Estimates for ideal, clean interfaces

| Formula | Theory | Work of separation [J/m^2] |
|---|---|---|
| cubic SrMg (100)/tetragonal Zr3Te (100) stack | surrogate r2SCAN+rVV10 | 2.03 |